ML-r2SCAN gives Fe<sub>4</sub>NiGa<sub>2</sub> in No. 166 a g(E<sub>F</sub>) of 0.51 per eV per atom.